## InₓGa₁₋ₓAs (x = 0.4375)–In₀.₅Al₀.₃₁₂₅Ga₀.₁₈₇₅As heterointerface, pseudomorphic on GaAs₀.₅₆₂₅P₀.₄₃₇₅(001)
ML-HSE06+SOC results
remark: this method failed a lab check
electron barrier from the first layer into the second: 0.21 eV

## In0.3125Ga0.6875As0.75Sb0.25/In0.875Ga0.125P on InP(110)
ML-HSE06+SOC results
remark: this method failed a lab check
electron barrier from the first layer into the second: 0.12 eV

## AlAs0.8125Sb0.1875/InP on AlAs(001)
ML-HSE06+SOC results
remark: this method failed a lab check
electron barrier from the first layer into the second: -0.27 eV

## InAs0.875Sb0.125/In0.375Al0.625As0.5Sb0.5 on In0.6875Ga0.3125Sb(001)
ML-HSE06+SOC results
remark: this method failed a lab check
electron barrier from the first layer into the second: 0.94 eV

## InAs0.3125P0.6875/Al0.5625Ga0.4375As0.625Sb0.375 on GaSb(110)
ML-HSE06+SOC results
remark: this method failed a lab check
electron barrier from the first layer into the second: 0.57 eV

## In0.875Al0.125As0.625P0.375/Zn0.5Cd0.5S0.9375Se0.0625 on GaAs(001)
ML-HSE06+SOC results
remark: this method failed a lab check
electron barrier from the first layer into the second: 0.09 eV

## In₀.₇₅Al₀.₂₅As₀.₂₅P₀.₇₅–GaAs heterointerface, pseudomorphic on AlAs₀.₈₇₅Sb₀.₁₂₅(001)
ML-HSE06+SOC results
remark: this method failed a lab check
electron barrier from the first layer into the second: -0.16 eV

## InₓGa₁₋ₓAs (x = 0.5)–In₀.₇₅Ga₀.₂₅As₀.₈₁₂₅Sb₀.₁₈₇₅ heterointerface, pseudomorphic on AlAs(001)
ML-HSE06+SOC results
remark: this method failed a lab check
electron barrier from the first layer into the second: -0.13 eV

## AlAs/Al0.8125Ga0.1875As0.6875Sb0.3125 on GaAs(001)
ML-HSE06+SOC results
remark: this method failed a lab check
electron barrier from the first layer into the second: 0.05 eV

## GaAs₁₋ₓPₓ (x = 0.125)–GaAs₁₋ₓPₓ (x = 0.8125) heterointerface, pseudomorphic on AlAs₀.₇₅Sb₀.₂₅(001)
ML-HSE06+SOC results
remark: this method failed a lab check
electron barrier from the first layer into the second: 0.08 eV

## InₓGa₁₋ₓAs (x = 0.125)–In₀.₃₇₅Al₀.₆₂₅As₀.₆₂₅P₀.₃₇₅ heterointerface, pseudomorphic on In₀.₁₂₅Ga₀.₈₇₅P(001)
ML-HSE06+SOC results
remark: this method failed a lab check
electron barrier from the first layer into the second: -0.10 eV

## GaAs0.75P0.1875Sb0.0625/GaAs on Si(001)
ML-HSE06+SOC results
remark: this method failed a lab check
electron barrier from the first layer into the second: -0.01 eV

## Si₁₋ₓGeₓ (x = 0.875)–Si₁₋ₓGeₓ (x = 0.5625) heterointerface, pseudomorphic on In₀.₃₇₅Al₀.₆₂₅As(001)
ML-HSE06+SOC results
remark: this method failed a lab check
electron barrier from the first layer into the second: -0.18 eV

## AlSb/In0.25Ga0.75Sb on GaSb(001)
ML-HSE06+SOC results
remark: this method failed a lab check
electron barrier from the first layer into the second: -0.55 eV

## GaSb–ZnS₁₋ₓSeₓ (x = 0.625) heterointerface, pseudomorphic on InP(001)
ML-HSE06+SOC results
remark: this method failed a lab check
electron barrier from the first layer into the second: -0.33 eV

## InP/In0.0625Al0.9375As0.5625Sb0.4375 on Al0.25Ga0.75Sb(001)
ML-HSE06+SOC results
remark: this method failed a lab check
electron barrier from the first layer into the second: 0.61 eV

## In0.25Al0.75P0.875Sb0.125/Si0.125Ge0.875 on Si0.25Ge0.75(001)
ML-HSE06+SOC results
remark: this method failed a lab check
electron barrier from the first layer into the second: 0.16 eV

## Al₀.₃₁₂₅Ga₀.₆₈₇₅As₀.₉₃₇₅Sb₀.₀₆₂₅–AlAs₁₋ₓPₓ (x = 0.75) heterointerface, pseudomorphic on GaAs(001)
ML-HSE06+SOC results
remark: this method failed a lab check
electron barrier from the first layer into the second: -0.47 eV

## AlAs₁₋ₓSbₓ (x = 0.6875)–In₀.₃₇₅Al₀.₅Ga₀.₁₂₅As heterointerface, pseudomorphic on In₀.₃₇₅Al₀.₆₂₅As(110)
ML-HSE06+SOC results
remark: this method failed a lab check
electron barrier from the first layer into the second: -0.10 eV

## Al₀.₆₂₅Ga₀.₃₇₅As₀.₆₈₇₅P₀.₃₁₂₅–In₀.₃₁₂₅Al₀.₂₅Ga₀.₄₃₇₅P heterointerface, pseudomorphic on In₀.₂₅Ga₀.₇₅As(001)
ML-HSE06+SOC results
remark: this method failed a lab check
electron barrier from the first layer into the second: 0.03 eV

## GaAs–AlₓGa₁₋ₓAs (x = 0.4375) heterointerface, pseudomorphic on GaSb(001)
ML-HSE06+SOC results
remark: this method failed a lab check
electron barrier from the first layer into the second: 0.44 eV

## In₀.₁₈₇₅Al₀.₇₅Ga₀.₀₆₂₅As–Al₀.₃₇₅Ga₀.₆₂₅As₀.₇₅Sb₀.₂₅ heterointerface, pseudomorphic on GaAs(001)
ML-HSE06+SOC results
remark: this method failed a lab check
electron barrier from the first layer into the second: 0.16 eV

## AlₓGa₁₋ₓAs (x = 0.875)–InₓGa₁₋ₓAs (x = 0.3125) heterointerface, pseudomorphic on GaAs(001)
ML-HSE06+SOC results
remark: this method failed a lab check
electron barrier from the first layer into the second: -0.46 eV

## InₓAl₁₋ₓSb (x = 0.375)–In₀.₁₈₇₅Al₀.₈₁₂₅As₀.₈₁₂₅Sb₀.₁₈₇₅ heterointerface, pseudomorphic on In₀.₆₂₅Al₀.₃₇₅As(001)
ML-HSE06+SOC results
remark: this method failed a lab check
electron barrier from the first layer into the second: -0.08 eV